crystal; space group; system; functional; remark; result
amorphous Si0.8Al0.2O1.63N0.18 on 4H-SiC; -; -; ML-r2SCAN with hybrid band edges; "a learned potential made the glass; this method failed a lab check"; CBO (Si0.8Al0.2O1.63N0.18 relative to 4H-SiC) 2.45 eV
AlInCd4Mg10Na2Te16; Pm, monoclinic; -; ML-r2SCAN meta-GGA; -; elastic shear modulus 12.2 GPa
NbAsO4; P2_1, monoclinic; -; ML-r2SCAN+rVV10; -; κ_L (avg., isotopically pure, 300 K, r2SCAN-BTE) 2.83 W m⁻¹ K⁻¹
C2/c Y2SiO5(20-1) on F-43m AlAs(100); -; -; ML-r2SCAN+rVV10 with HSE06 band edges; -; E_v(Y2SiO5) - E_v(AlAs) -3.53 eV
non-crystalline Si0.48Ta0.33B0.19O2.07; -; -; ML-r2SCAN+rVV10; a learned potential made the glass; gravimetric density 4.06 g/cm3
Nb3CrO8; Cm, monoclinic; -; ML-r2SCAN+U and HSE06; -; high-frequency dielectric constant ε_∞ 6.85
GaSb/In0.1875Al0.25Ga0.5625Sb on In0.3125Ga0.6875Sb(001); -; -; ML-HSE06 + spin-orbit coupling; this method failed a lab check; E_c(In0.1875Al0.25Ga0.5625Sb) - E_c(GaSb) 0.21 eV
amorphous Se43Te35Zn22 oxide; -; -; ML-r2SCAN+rVV10; a learned potential made the glass; Young's modulus of elasticity 45.3 GPa
In0.8125Ga0.1875As0.625Sb0.375/In0.0625Al0.25Ga0.6875As0.1875Sb0.8125 interface, pseudomorphic on GaSb(001); -; -; ML-HSE06 + spin-orbit coupling; this method failed a lab check; E_v(In0.8125Ga0.1875As0.625Sb0.375) - E_v(In0.0625Al0.25Ga0.6875As0.1875Sb0.8125) -0.09 eV
non-crystalline Zn0.37Si0.32W0.31O1.94; -; -; ML-r2SCAN+rVV10; a learned potential made the glass; Young's modulus of elasticity 50.5 GPa
Ga2CoSi2Pd; R-3m, rhombohedral; -; ML-r2SCAN meta-GGA; -; resistivity ρ at 300 K 15.9 uOhm cm
gallium antimonide (110)/YGa2 interface; -; -; ML-r2SCAN meta-GGA; -; energy per unit interface area 0.53 J m⁻²
amorphous Ti72La16Nb12 oxide; -; -; ML-r2SCAN+rVV10; a learned potential made the glass; formation energy per atom -3.36 eV/atom
Bi3NbO7; P-1; -; ML-r2SCAN meta-GGA; -; formation energy per atom -1.85 eV/atom
ZrSi; Pnma; (100) surface; ML-r2SCAN meta-GGA; -; vacuum work function 3.10 eV
TlTiTaO5; Fd-3m, cubic; -; ML-r2SCAN meta-GGA; -; hole effective mass 1.07 m_0